Estimates from a network trained on simulations for possibly hypothetical materials.

formula	symmetry	method	result
SrCu(AsO<sub>4</sub>)F	P2<sub>1</sub>2<sub>1</sub>2<sub>1</sub>, #19	ML-HSE06 hybrid DFT	electronic polarizability volume 10.0 Å³ per formula unit
AgSbS2	R-3m	ML-r²SCAN+rVV10	ε<sub>2</sub> at 1.5 eV excluding the intraband (Drude) term 6.8
BaCu<sub>2</sub>V<sub>2</sub>O<sub>8</sub>	P-3, #147	ML-r2SCAN meta-GGA	ZPVE 67.9 meV atom⁻¹
Y<sub>2</sub>ZnS	Cmcm, #63	ML-r2SCAN meta-GGA	ΔH<sub>f</sub> (incl. SOC) -1.38 eV/atom